TeGa5N29 [R32] | ML-PBEsol | estimated band gap 1.9 eV
rhombohedral Sr8Gd2UTe5Se6 [R3] | ML-r²SCAN | estimated band gap 0.2 eV